According to ML-r2SCAN+rVV10, AgAl2PO6 (No. 15) has an electron effective mass of 0.57 m_0.

According to ML-r2SCAN+rVV10, Gd2CdSe4 (No. 227) has an electron effective mass of 0.205 m_0.

At the ML-r2SCAN+rVV10 level, CsGdS2 (P63/mmc) shows an electron effective mass of 0.55 m_0.

According to ML-r2SCAN+rVV10, HfC3O3Cl (No. 217) has an electron effective mass of 3.1 m_0.

At the ML-r2SCAN+rVV10 level, MnS2 (No. 164) shows an electron effective mass of 0.92 m_0.

At the ML-r2SCAN+rVV10 level, LiAgCaCl4 (No. 74) shows an electron effective mass of 0.47 m_0.

At the ML-r2SCAN+rVV10 level, B19H10BrCl3O (No. 2) shows an electron effective mass of 4.8 m_0.

According to ML-r2SCAN+rVV10, In4H4C2Br5N3 (Cmm2) has an electron effective mass of 0.68 m_0.

According to ML-r2SCAN+rVV10, SmAsTe (No. 62) has an electron effective mass of 0.219 m_0.

At the ML-r2SCAN+rVV10 level, CsGaSb4 (No. 62) shows an electron effective mass of 0.233 m_0.

According to ML-r2SCAN+rVV10, La2Co2O5 (No. 62) has an electron effective mass of 1.18 m_0.

At the ML-r2SCAN level, Hf3In2Ga3F23 (R-3c) shows an electron effective mass of 2.43 m_0.